Source of all values: a machine-learned model estimating the named method's output, not calculations or measurements. Some random noise has been added.

Result for a film of Pd(001) on YTaO4(010) (M′-fergusonite type) with S at an areal density of 8.4 nm^-2 at the interface (remark: not checked against measurements), ML-r2SCAN meta-GGA level, relaxed work of separation (cost per unit area of detaching the film, with the impurity on the more favourable face): 0.1 J/m².
With the ML-HSE06 hybrid DFT functional, the Eb for neutral pair from neutral constituents (> 0 is attractive) for a vacancy of La next to B on La's site in rhombohedral LaAlO3 (R-3c) works out to about 1.20 eV.
Question: For Cr on Ge's site next to Nb on Ge's site in diamond-cubic Ge (Fd-3m), what is the complex binding energy (positive if bound) for neutral pair from neutral constituents in ML-HSE06 hybrid DFT? Answer: 1.9 eV.
Question: For a single NV defect in Ge with an extra Li atom between lattice sites attached (remark: all defects neutral), what is the binding energy of the added interstitial in ML-HSE06 hybrid DFT? Answer: 2.6 eV.
The short answer is that the ML-HSE06 hybrid DFT Eb for neutral pair from neutral constituents (energy released on pairing) for Ta on Zr's site next to interstitial Fe in ZrSiO4 (I41/amd) is 0.3 eV.
We report the ML-r2SCAN meta-GGA energy of segregation (dopant at the optimal interface site minus dopant in the semiconductor) for the WSi2/SiGe(110) heterointerface hosting Zn occupying one Si site (remark: an idealized interface) as about -1.0 eV.
